Machine-learning estimates, not calculations

Ti₃SiC₂(101̄2) on a Ti(101̄0) substrate by ML-r²SCAN+rVV10 => work of separation (WoS) 4.49 J/m2
cubic HfO₂(111) on a MgGeAs₂(100) substrate by ML-r²SCAN+rVV10 => work of separation (WoS) 0.95 J/m2
YH₂(111) on a CaMg₂As₂(0001) substrate by ML-r²SCAN+rVV10 (remark: this method failed a lab check: work of separation) => work of separation (WoS) 0.86 J/m2
Ta₂N(112̄1̄) on a HfSiS(001) substrate by ML-r²SCAN+rVV10 => work of separation (WoS) 1.63 J/m2